Estimates, from a fitted model

Columns: ML-estimated bulk modulus [GPa]; ML-estimated elastic modulus [GPa]; ML-estimated highest optical phonon frequency [cm⁻¹]; ML-estimated mean atomic volume [Å^3]
Al$_{2}$Ba$_{3}$Ge$_{3}$N$_{8}$: 130 170 850 14.57
GaNiSn [P6$_{3}$/mmc, No. 194]: 110 120 220 16.80
HfFeW: 200 230 300 15.97
CeGeO$_{4}$: 170 170 760 12.67
Zr$_{2}$AsC: 170 250 520 16.30
Mo$_{4}$Al$_{20}$Se: 110 180 410 16.01
AlPmO$_{3}$: 200 300 750 10.48
Er$_{2}$AsO$_{2}$: 80 100 530 17.46
Ta$_{0.1}$Mo$_{0.9}$: 260 340 280 15.72
Ca5P3O11.7F1.3H0.025: 90 110 1200 12.41
Re$_{2}$KO$_{6}$: 160 210 820 13.61
SmNaSiO$_{4}$: 100 120 940 12.90
K$_{2}$CeV$_{2}$O$_{8}$: 47 59 900 16.27
Ga$_{2}$Al$_{2}$Nd$_{2}$Sr$_{2}$O$_{11}$: 160 210 780 11.82
MgK$_{3}$H$_{5}$: 19 33 1100 18.24
Sn7Co3: 110 150 240 18.97
NiCu$_{2}$Ca$_{2}$O$_{2}$Se$_{2}$: 69 90 530 15.41
Y2SrAl2O7: 180 260 750 11.27
ZnSr$_{2}$O$_{4}$: 100 120 630 14.05
Na$_{6}$BaO$_{4}$: 52 73 390 15.72
Sm$_{0.96}$Pr$_{0.04}$ [R-3m, No. 166]: 37 49 130 33.4
B1.5Ge4.5Se: 67 110 640 18.61
MgTa2Bi3 [P63/mcm]: 80 100 260 23.8
Te$_{3}$P$_{2}$: 28 44 330 27.5